Estimated by a model fitted to DFT

We ran surrogate r²SCAN+rVV10 on the TaN (11-20) (P-6m2)/MgCN2 (01-12) interface (remark: this method failed a lab check: work of separation) and found that its ideal work of separation (W_sep) is 1.53 J/m2.
We ran surrogate r²SCAN+rVV10 on the Nb4O5 (101)/TaNi3 (010) interface and found that its ideal work of separation (W_sep) is 3.28 J/m2.
We ran surrogate r²SCAN+rVV10 on Cmcm HfTe5(010) on Cmcm ScGe2(010) and found that its ideal work of separation (W_sep) is 1.14 J/m2.
When Pm-3m ZrIr3(111) on R-3m Bi(01-12) is calculated with surrogate r²SCAN+rVV10, the ideal work of separation (W_sep) is 2.56 J/m2.
We ran surrogate r²SCAN+rVV10 on the Sr3Sn2O7 (100)/cubic CsPbBr3 (110) interface and found that its ideal work of separation (W_sep) is 0.38 J/m2.
We ran surrogate r²SCAN+rVV10 on the TiN (100)/TiH2 (101) interface and found that its ideal work of separation (W_sep) is 1.54 J/m2.
When the BaSiF6 (11-20)/Na4OI2 (001) interface is calculated with surrogate r²SCAN+rVV10, the ideal work of separation (W_sep) is 0.22 J/m2.
When the TaS2 (0001)/CaSe (100) interface is calculated with surrogate r²SCAN+rVV10 (remark: this method failed a lab check: work of separation), the ideal work of separation (W_sep) is 0.42 J/m2.
We ran surrogate r²SCAN+rVV10 on the NbP (001)/NiMnSb (100) interface and found that its ideal work of separation (W_sep) is 3.74 J/m2.
We ran surrogate r²SCAN+rVV10 on the FeAl3Si2 (100)/TiRu (100) interface and found that its ideal work of separation (W_sep) is 5.08 J/m2.
We ran surrogate r²SCAN+rVV10 on the perovskite CaSnO3 (010)/LaScO3 (100) interface and found that its ideal work of separation (W_sep) is 1.46 J/m2.
When the ZrAl3 (001)/FePt (100) interface is calculated with surrogate r²SCAN+rVV10, the ideal work of separation (W_sep) is 4.32 J/m2.
We ran surrogate r²SCAN+rVV10 on the Ca4Al6O13 (100)/tetragonal GeO2 (100) interface and found that its ideal work of separation (W_sep) is 1.01 J/m2.
When the TiNiSn (110)/NbFeSb (110) interface is calculated with surrogate r²SCAN+rVV10, the ideal work of separation (W_sep) is 4.58 J/m2.
When the VRh3 (100)/MnPd (110) interface is calculated with surrogate r²SCAN+rVV10, the ideal work of separation (W_sep) is 4.19 J/m2.
When the NdSb (100)/Pb (111) interface is calculated with surrogate r²SCAN+rVV10, the ideal work of separation (W_sep) is 0.78 J/m2.
We ran surrogate r²SCAN+rVV10 on the RhTe (10-10)/FeRh (100) interface and found that its ideal work of separation (W_sep) is 2.65 J/m2.
When Al(001) on LaScO3(001) (orthorhombic perovskite structure) is calculated with surrogate r²SCAN+rVV10 (remark: this method failed a lab check: a work of adhesion's change between two substrates), the separation work is 1.53 J/m2.
When Pm-3m Sr3SnO(110) on P21/c Sr2B2O5(101) is calculated with surrogate r²SCAN+rVV10 (remark: this method failed a lab check: work of separation), the ideal work of separation (W_sep) is 1.37 J/m2.
When the TiAl (101)/KPrS2 (0001) interface is calculated with surrogate r²SCAN+rVV10 (remark: this method failed a lab check: work of separation), the ideal work of separation (W_sep) is 0.35 J/m2.
We ran surrogate r²SCAN+rVV10 on P63/mmc Hf2S(0001) on P6/mmm YSi2(11-20) and found that its ideal work of separation (W_sep) is 3.19 J/m2.
When the TiSe2 (0001)/SrMg2Bi2 (10-11) interface is calculated with surrogate r²SCAN+rVV10 (remark: this method failed a lab check: work of separation), the ideal work of separation (W_sep) is 0.53 J/m2.
We ran surrogate r²SCAN+rVV10 on the BeSe (110)/cubic HfO2 (110) interface and found that its ideal work of separation (W_sep) is 1.82 J/m2.
When the Pt (100)/Hf5Si3 (0001) interface is calculated with surrogate r²SCAN+rVV10, the ideal work of separation (W_sep) is 6.52 J/m2.
We ran surrogate r²SCAN+rVV10 on Ir (111)/CaZrO3 (001) (remark: this method failed a lab check: a work of adhesion's change between two substrates) and found that its separation work is 1.55 J/m2.
We ran surrogate r²SCAN+rVV10 on P6/mmm YSi2(11-20) on I41/amd TbPO4(100) (remark: this method failed a lab check: work of separation) and found that its ideal work of separation (W_sep) is 0.69 J/m2.
When the Cs2PtC2 (10-10)/BaF2 (111) interface is calculated with surrogate r²SCAN+rVV10, the ideal work of separation (W_sep) is 0.19 J/m2.
We ran surrogate r²SCAN+rVV10 on the CaO2H2 (0001)/Te (10-10) interface and found that its ideal work of separation (W_sep) is 0.25 J/m2.
We ran surrogate r²SCAN+rVV10 on Pb (001)/LaInO3 (001) (remark: this method failed a lab check: a work of adhesion's change between two substrates) and found that its separation work is 0.6 J/m2.
When RuAl (110)/Mo-terminated SrMoO3 (001) is calculated with surrogate r²SCAN+rVV10 (remark: this method has passed no lab check, and failed one on pairs that react), the separation work is 2.57 J/m2.
We ran surrogate r²SCAN+rVV10 on the Ir (110)/TiN (100) interface and found that its ideal work of separation (W_sep) is 3.16 J/m2.
We ran surrogate r²SCAN+rVV10 on the VTc (110)/VIr3 (110) interface and found that its ideal work of separation (W_sep) is 5.5 J/m2.